# Approximate values from a learned model for known or invented materials

RaSr3Br8 (space group I4/mmm), at 300 K | ML-r²SCAN+rVV10 | median free path (heat carriers): 13 nm
monoclinic Ga₅LaO₉ (space group P2₁/c) | ML-DFT (r2SCAN) | vibrational free energy (200 K): 57 meV/atom
tetragonal Au₄MgY₃ (space group I4/mmm) | ML-DFT (r2SCAN) | interband ε2 (0.5 eV): 97
Mg6Pt2Sb (space group Immm) | ML-DFT (r2SCAN) | estimated band gap with spin-orbit coupling: 0.0 eV
junction between In₀.₈₁₂₅Ga₀.₁₈₇₅As₀.₆₈₇₅P₀.₃₁₂₅ and AlGaAs (Al fraction 0.9375) (substrate: GaAs(110)) | ML-HSE06+SOC | estimated first layer's gap: 0.7 eV
Cu(001)/VB(111) interface | ML-r²SCAN+rVV10 (remark: this method failed a lab check) | work of adhesion (at most twice the metal's surface energy): 3.9 J/m²
rhombohedral Cr₃Hf₂Si₂ (space group R3m) | ML-DFT (r2SCAN) | highest plasma frequency: 2.3 eV
rhombohedral Ag₄CrHg₃I₄Se₄ (space group R3m) | ML-r²SCAN+rVV10 shifted to the HSE06 gap | efficiency of an ideal solar cell 0.5 μm thick by direct absorption: 23 %
orthorhombic Co₂PdTl₂Y₃Zn (space group Amm2) | ML-DFT (r2SCAN) | lowest plasmon: 13 eV
trigonal As₁₂S₁₅Sb₈Se₅ (space group P3m1) | ML-DFT (r2SCAN) | density: 4.4 g/cm³
Li5Sc3ReI2Cl16 (space group Pnma) | ML-r²SCAN+rVV10 shifted to the HSE06 gap | refractive index at 589 nm: 1.9
tetragonal Ba₃F₈Sr (space group I4/mmm) | ML-DFT (r2SCAN) | Debye temperature of the mean phonon frequency: 362 K